Calculated results with some random noise added

approximate HSE06 predicts that the N_O-V_In complex in crystalline InGaZnO4, with Ga and Zn ordered in rows has a binding energy for N_O(0) + v_In(-3) → N_O–v_In(-3) of -0.1 eV.
approximate HSE06 predicts that a complex of an As_Si substitution and Zr replacing a Si atom in alpha-quartz SiO2 [P3221] has a binding energy, neutral complex from neutral partners of 0.53 eV.
approximate HSE06 predicts that Be on the Ga site paired with the Ga vacancy in ZB GaAs (remark: Be_Ga–v_Ga can rearrange into a lower defect; v_Ga can rearrange into a lower defect) has an equilibrium binding energy at the conduction band's bottom of -1.02 eV.
approximate HSE06 predicts that phosphorus in place of one sulfur atom next to titanium replacing a molybdenum atom in bulk 2H-MoS2 has a pair binding energy for a Fermi level at the valence band's top of 0.28 eV.
approximate HSE06 predicts that a nearest-neighbor pair of Sr replacing a Zr atom and Nb in place of one Zr atom in monoclinic ZrO2 has a binding energy of the pair in charge state -2 of -0.32 eV.
approximate HSE06 predicts that the N_O-N_O complex in bixbyite Sc2O3 has an energy released by the reaction N_O(+1) + N_O(+2) → N_O–N_O(+3) of 3.57 eV.
approximate HSE06 gives a single Fe atom replacing Ga and In at a site normally held by Ga on neighbouring sites in β-Ga2O3 a binding energy (positive if they attract) (Fe_Ga(+1) + In_Ga(0) → Fe_Ga–In_Ga(+1)) of 0.19 eV.
approximate HSE06 gives a complex of C on the O site and In substituting for Hf in m-HfO2 a binding energy associated with C_O(+1) + In_Hf(-1) → C_O–In_Hf(0) of 0.48 eV.
approximate HSE06 gives the nearest-neighbour pair of a single Si atom replacing Al and an empty Al lattice site in α-Al2O3 (remark: Si_Al–v_Al can rearrange into a lower defect; v_Al can rearrange into a lower defect) an energy released by the reaction Si_Al(+1) + v_Al(0) → Si_Al–v_Al(+1) of 0.88 eV.
approximate HSE06 predicts that Ga on the Si sublattice directly beside P occupying one Si site in diamond cubic Si [Fd-3m] has a Fermi-level-dependent binding energy at the conduction band's bottom of 0.38 eV.
approximate HSE06 predicts that B on Be's site next to a vacancy of Be in wurtzite BeO has an association energy for B_Be(+1) + v_Be(-2) → B_Be–v_Be(-1) of 1.36 eV.
approximate HSE06 gives a complex of Si at an In site and a missing Ga atom in In0.5Ga0.5As, with In and Ga in alternate (001) planes (the real alloy is mostly random) (remark: Si_In–v_Ga can rearrange into a lower defect; v_Ga can rearrange into a lower defect) a complex binding energy, Si_In(+1) + v_Ga(-3) → Si_In–v_Ga(-2) of 0.86 eV.
approximate HSE06 predicts that the Nb_Ti-H_i complex in rutile TiO2 [P42/mnm] (remark: sensitive to the host's soft mode) has a Fermi-level-dependent binding energy at the host's own trapped hole's level of 0.14 eV.
approximate HSE06 gives a nearest-neighbor pair of a vacant Ga site and a F atom occupying a N site in wurtzite GaN a binding energy (positive if they attract) (F_N(+2) + v_Ga(-3) → F_N–v_Ga(-1)) of 4.09 eV.
approximate HSE06 gives one Si atom in place of a host Hf atom paired with interstitial O at nearest-neighbour distance in HfZrO4 [Pc] (an ordered alloy) a binding energy (positive if they attract) (between neutral defects) of 1.35 eV.
approximate HSE06 gives a H_i interstitial beside N replacing a B atom in hexagonal BN (remark: some electrons of N_B–H_i(-3) may be the host's own; N_B–H_i(-3) may not be converged; the host may rearrange around N_B(-1)) a binding energy (positive if they attract) (Fermi level at the conduction band's bottom) of 2.82 eV.
approximate HSE06 predicts that the nearest-neighbour configuration of the Sn_Ge substitutional defect and Sn occupying one Ge site in zinc-blende SiGe (an ordered alloy) (remark: Sn_Ge–Sn_Ge(0) can rearrange into a lower defect; Sn_Ge(0) can rearrange into a lower defect) has a binding energy (positive if they attract) (between neutral defects) of -0.21 eV.
approximate HSE06 gives a Ge_C substitution paired with a H interstitial in diamond (C) a binding energy evaluated at the conduction band's bottom of -0.42 eV.
approximate HSE06 gives the Ga_Cd-V_Te pair in zinc-blende CdTe [F-43m] an energy released by the reaction Ga_Cd(+1) + v_Te(0) + 2 e⁻ → Ga_Cd–v_Te(-1) of 0.64 eV.
approximate HSE06 predicts that a complex of F substituting for C and Mg at a Si site in 4H-SiC has a binding energy in the neutral charge state of 5.69 eV.
approximate HSE06 predicts that a Li_i interstitial beside a Na_Zn substitution in wurtzite ZnO (remark: a level of Na_Zn may be missing) has a binding energy in the neutral charge state of 3.1 eV.
approximate HSE06 predicts that a single Y atom replacing Hf next to one F atom in place of a host O atom in HfSiO4 [I41/amd] has a binding energy (positive if they attract) (F_O(+1) + Y_Hf(0) → F_O–Y_Hf(+1)) of 0.74 eV.
approximate HSE06 predicts that a complex of a single O atom replacing S and a vacancy left by a missing W atom at nearest-neighbour separation in tungstenite (WS2) [P63/mmc] has a binding energy (positive if they attract) (Fermi level at mid-gap) of 0.22 eV.
approximate HSE06 predicts that B on Si's site next to C on Si's site in β-Si3N4 [P63/m] has a binding energy (positive if they attract) (B_Si(-1) + C_Si(-1) → B_Si–C_Si(-2)) of -0.14 eV.